Output of a DFT surrogate for real and hypothetical materials (not calculations).

Al$_{6}$CsO$_{2}$N$_{5}$(102) surface (space group I$\bar{4}$2m) by ML-RPBE → OH adsorption energy using the revised PBE functional of Hammer, Hansen and Nørskov -0.66 eV
BiLa$_{3}$P$_{12}$Se$_{9}$O$_{27}$ (space group Cmcm) by ML-r²SCAN → effective mass of electrons 3.3 m_0
Cu2CdSnTe4 (space group I-42m), Mg on Cu's site by ML-HSE (remark: further charges may be stable) → donor level (+/0) above E$_{v}$ 0.68 eV
Ba5Sb3O (space group I4/mcm) by ML-r2SCANh (remark: without LO-TO splitting) → highest phonon wavenumber at q = 0 (without LO–TO splitting) 328 1/cm